These calculated values have been blurred a little, so none is exact

Within approximate HSE06, N on O's site next to Y on Hf's site in monoclinic HfO2 (remark: the host may rearrange around N_O–Y_Hf(+5); N_O–Y_Hf(+5) may not be converged; the host may rearrange around N_O(+6); N_O(+6) may not be converged; the host may rearrange around Y_Hf(+1)) is found to have a complex binding energy with E_F at the host's own trapped hole's level of 1.42 eV.

Within approximate HSE06, La on the Al sublattice as a nearest neighbour of Ca at a site normally held by Al in α-Al2O3 is found to have a binding energy (positive if they attract) (between neutral defects) of 1.02 eV.

Within approximate HSE06, a complex of Y at a site normally held by Hf and Y occupying one Hf site at nearest-neighbour separation in hafnon, HfSiO4 is found to have a binding energy (positive if they attract) (Y_Hf(-1) + Y_Hf(0) → Y_Hf–Y_Hf(-1)) of 0.57 eV.

Within approximate HSE06, N on the O sublattice next to Ta occupying one Hf site in HfZrO4 (space group Pc) (an ordered alloy) (remark: the host may rearrange around N_O–Ta_Hf(+6); N_O–Ta_Hf(+6) may not be converged) is found to have a +6/+4 charge-state transition energy above the VBM of 0.97 eV.

Hf on In's site next to Li on Zn's site in crystalline InGaZnO4, with Ga and Zn ordered in rows was studied in approximate HSE06, where its binding energy of the 0 complex equals 0.06 eV.

A single Mg atom replacing Zr and substitutional Ta on the Zr site on neighbouring sites in baddeleyite (ZrO2) was studied in approximate HSE06 (remark: the host may rearrange around Mg_Zr–Ta_Zr(+2); the host may rearrange around Mg_Zr(+1)), where its pair binding energy at total charge +2 equals 0.01 eV.

Within approximate HSE06, Be at a site normally held by Ga next to substitutional As on the N site in wurtzite GaN (remark: As_N–Be_Ga can rearrange into a lower defect) is found to have a neutral complex dissociation energy of 1.56 eV.

Mg occupying one Al site immediately neighbouring interstitial H in wurtzite AlN was studied in approximate HSE06, where its E(+1/0) − E_VBM equals 0.43 eV.

The Be_C-S_C complex in cubic diamond (C) was studied in approximate HSE06, where its binding energy (positive if they attract) (Be_C(-2) + S_C(+1) → Be_C–S_C(-1)) equals 3.34 eV.

One C atom in an interstitial position next to S on the Si sublattice in diamond cubic Si (space group Fd-3m) was studied in approximate HSE06 (remark: S_Si–C_i(0) can rearrange into a lower defect; S_Si–C_i(0) has rearranged away from the named sites; S_Si–C_i can rearrange into a lower defect), where its binding energy for E_F pinned at the conduction band's bottom equals 2.68 eV.

Within approximate HSE06, a single N vacancy as a nearest neighbour of P occupying one Si site in β-Si3N4 (remark: P_Si–v_N can rearrange into a lower defect) is found to have a binding energy of the complex formed via P_Si(-1) + v_N(-2) → P_Si–v_N(-3) of 2.8 eV.

Within approximate HSE06, an interstitial C atom and Ti substituting for Si side by side in 4H-SiC is found to have a +2/0 charge-state transition energy above the VBM of 1.35 eV.

Al on the Zn sublattice immediately neighbouring Al substituting for Zn in zinc-blende ZnTe was studied in approximate HSE06, where its charge-neutral pair binding energy equals 0.99 eV.

Within approximate HSE06, the Hf_Al-Hf_Al pair in rhombohedral LaAlO3 (remark: the host may rearrange around Hf_Al–Hf_Al(0)) is found to have a fixed-charge binding energy for Hf_Al(+1) + Hf_Al(+1) + 2 e⁻ → Hf_Al–Hf_Al(0) of 1.11 eV.

Within approximate HSE06, the N-on-As substitution adjacent to Te on the As sublattice in zinc-blende GaAs (space group F-43m) (remark: the host may rearrange around N_As–Te_As(-1); at or just beyond a band edge in HSE06) is found to have a transition level above valence band (+1/-1) of 1.42 eV.

Within approximate HSE06, a nearest-neighbor pair of C in place of one N atom and C in place of one N atom in bulk hexagonal BN is found to have a Fermi-level-dependent binding energy at the valence band's top of 0.09 eV.

Substitutional gallium on the germanium sublattice paired with an extra, interstitial fluorine atom in diamond-cubic Ge (space group Fd-3m) was studied in approximate HSE06, where its equilibrium binding energy at the conduction band's bottom equals -0.27 eV.

N at a site normally held by O adjacent to the O vacancy in beta-Ga2O3 (space group C2/m) was studied in approximate HSE06, where its pair binding energy for a Fermi level at the host's own trapped hole's level equals -3.09 eV.

Within approximate r2SCAN, Si migration by the vacancy mechanism in ZnSe (space group F-43m) (zinc-blende, on Zn's site, paired with a vacancy of Zn, charge 0) is found to have a diffusion barrier (in all three dimensions) of 1.97 eV.

Sb on interstitial sites, q = +3 in BeO (space group P63mc) (wurtzite) was studied in approximate r2SCAN (remark: In r2SCAN a form with the displaced host atom further from the guest, or the host further rearranged, lies up to 0.1 eV below the lowest compact form), where its migration enthalpy (in all three dimensions) equals 2.26 eV.

A nearest-neighbor pair of S replacing an O atom and Hf in place of one Si atom in α-quartz SiO2 was studied in approximate HSE06 (remark: the host may rearrange around Hf_Si–S_O(+2)), where its ε(+2/+1) measured down from the conduction band edge equals 7.08 eV.

Within approximate r2SCAN, vacancy-mediated Zn_Cd (V_Cd partner) with charge -2 in CdTe (space group F-43m) (zinc-blende) is found to have a migration barrier (in all three dimensions) of 1.71 eV.

Substitutional Al on the La site and substitutional N on the O site on neighbouring sites in hexagonal La2O3 was studied in approximate HSE06, where its transition level below conduction band (+2/-1) equals 3.23 eV.

The V_Ge-V_O complex in rutile GeO2 was studied in approximate HSE06 (remark: the host may rearrange around v_Ge–v_O(+1); v_Ge–v_O can rearrange into a lower defect), where its +1/-1 level, VBM-referenced equals 1.31 eV.